Predictions of a model fitted to DFT for real and hypothetical materials

compound, symmetry, case, method, remark, result
trigonal zinc cobalt fluoride (Zn2Co3F10), "P3_121, No. 152", -, ML-HSE06 hybrid DFT, -, predicted band gap 4.69 eV
trigonal As10 N2 P3 Y30, "P-3, No. 147", -, ML-r2SCAN meta-GGA, -, formation energy -1.16 eV per atom
InSb, F-43m, "Zr on In's site, in the growth that favours it most", ML-r2SCAN+rVV10 with HSE06 band edges, further charges may be stable, formation energy with Fermi level in mid gap 1.70 eV
tetragonal As8 Ge3 La16 Si1, "P4/mmm, No. 123", -, ML-r2SCAN meta-GGA, -, predicted band gap 0.00 eV
silicon(111)/yttrium antimonide interface, -, -, ML-r2SCAN meta-GGA, -, interface energy 0.69 J/m²
rhombohedral lithium magnesium titanium telluride (Li7MgTiTe7), "R3m, No. 160", -, ML-r2SCAN+rVV10, -, formation energy -0.95 eV per atom
Ca2La6Zn17Ag6, C2/m, -, ML-r2SCAN meta-GGA, -, predicted band gap 0.00 eV
triclinic Cl2 H10 N1 O1 S13 Ti1, "P-1, No. 2", -, ML-r2SCAN+rVV10, -, mean electron effective mass 10.9 electron masses